Estimates for ideal, clean interfaces

We ran ML-r2SCAN+rVV10 on Ce(001) on LiGaO2(100) (β-NaFeO2 structure) (remark: this method failed a lab check: a work of adhesion's change between two substrates) and found that its work of separation is 2.4 J m-2.
We ran ML-r2SCAN+rVV10 on an As2Te3 (201)/LaCuOSe (101) stack and found that its work of separation is 0.47 J m-2.
When a rhombohedral InSe (0001)/RbAu (110) stack is calculated with ML-r2SCAN+rVV10, the work of separation is 0.3 J m-2.
We ran ML-r2SCAN+rVV10 on Pbcn W2C(101) on R-3m MoB2(10-11) and found that its work of separation is 5.28 J m-2.
We ran ML-r2SCAN+rVV10 on P6/mmm LaGa2(0001) on P-3m1 Sb2Te(0001) and found that its work of separation is 2 J m-2.
We ran ML-r2SCAN+rVV10 on a Nb3B4 (001)/Ca2SnO4 (101) stack (remark: this method failed a lab check: work of separation) and found that its work of separation is 1.83 J m-2.
When a TaIr3 (100)/β-W (100) stack is calculated with ML-r2SCAN+rVV10, the work of separation is 6.06 J m-2.
When a film of V (110) on Mo2B (101) is calculated with ML-r2SCAN+rVV10 (remark: this method has passed no lab check, and failed one on pairs that react), the work of separation is 5.24 J m-2.
When I41/amd Mo2N(001) on Fm-3m InTe(110) is calculated with ML-r2SCAN+rVV10, the work of separation is 1.97 J m-2.
We ran ML-r2SCAN+rVV10 on a Fe3Al (100)/Ba2PdF6 (100) stack (remark: this method failed a lab check: work of separation) and found that its work of separation is 1.25 J m-2.
When P213 ZrOS(110) on Fm-3m KBr(110) is calculated with ML-r2SCAN+rVV10, the work of separation is 0.47 J m-2.
We ran ML-r2SCAN+rVV10 on a Nb2B3 (010)/ZnAs (010) stack (remark: this method failed a lab check: work of separation) and found that its work of separation is 2.45 J m-2.
We ran ML-r2SCAN+rVV10 on a Tl (10-11)/RbAlF4 (100) stack (remark: this method failed a lab check: work of separation) and found that its work of separation is 0.3 J m-2.
We ran ML-r2SCAN+rVV10 on a MgAl2C2 (0001)/tetragonal PbTiO3 (100) stack and found that its work of separation is 2.03 J m-2.
We ran ML-r2SCAN+rVV10 on a ZrTe (10-10)/PdGa (100) stack and found that its work of separation is 0.89 J m-2.
When R-3m PtCoO2(0001) on Pnma SrCaSn(001) is calculated with ML-r2SCAN+rVV10 (remark: this method failed a lab check: work of separation), the work of separation is 3.95 J m-2.
When a Nb (110)/Li2ZrF6 (10-10) stack is calculated with ML-r2SCAN+rVV10 (remark: this method failed a lab check: work of separation), the work of separation is 0.38 J m-2.
When a Th (110)/ZnSnF6 (11-20) stack is calculated with ML-r2SCAN+rVV10 (remark: this method failed a lab check: work of separation), the work of separation is 3.64 J m-2.
When an Ir3Si4 (100)/YCuO2 (10-10) stack is calculated with ML-r2SCAN+rVV10 (remark: this method failed a lab check: work of separation), the work of separation is 2.34 J m-2.
When Fm-3m Rh2P(100) on Fd-3m LaMg2(100) is calculated with ML-r2SCAN+rVV10, the work of separation is 3.96 J m-2.
We ran ML-r2SCAN+rVV10 on a Cu3Al (100)/Ba2TiSi2O8 (100) stack (remark: this method failed a lab check: work of separation) and found that its work of separation is 0.83 J m-2.
When an Al (111)/TeO3 (10-11) stack is calculated with ML-r2SCAN+rVV10 (remark: this method failed a lab check: work of separation), the work of separation is 5.74 J m-2.
We ran ML-r2SCAN+rVV10 on a Zr2Ni (211)/Fe3Al2Si4 (001) stack and found that its work of separation is 4.4 J m-2.
We ran ML-r2SCAN+rVV10 on Cmcm ScSi(010) on Pm-3n Nb3Au(111) and found that its work of separation is 2.96 J m-2.
We ran ML-r2SCAN+rVV10 on an Y5Ge3 (10-10)/Tc (10-11) stack and found that its work of separation is 4.01 J m-2.
We ran ML-r2SCAN+rVV10 on a HfRu (100)/AgCu2PS4 (110) stack (remark: this method failed a lab check: work of separation) and found that its work of separation is 2.86 J m-2.
When Im-3m W(110) on Pnnm OsP2(010) is calculated with ML-r2SCAN+rVV10 (remark: this method failed a lab check: work of separation), the work of separation is 4.52 J m-2.
We ran ML-r2SCAN+rVV10 on a TiSi2 (111) (Fddd)/PbSe (111) stack (remark: this method failed a lab check: work of separation) and found that its work of separation is 0.67 J m-2.
We ran ML-r2SCAN+rVV10 on C2/m NbAs2(001) on R-3m SrZrN2(10-14) (remark: this method failed a lab check: work of separation) and found that its work of separation is 1.57 J m-2.
When a NiAs (10-11)/Li3Sb (111) stack is calculated with ML-r2SCAN+rVV10 (remark: this method failed a lab check: work of separation), the work of separation is 1.28 J m-2.
When a ScAlN2 (110) [wurtzite (10-10)]/KI (100) stack is calculated with ML-r2SCAN+rVV10, the work of separation is 0.78 J m-2.
When P42/mnm IrO2(100) on Fm-3m K2O(111) is calculated with ML-r2SCAN+rVV10 (remark: this method failed a lab check: work of separation), the work of separation is 1.08 J m-2.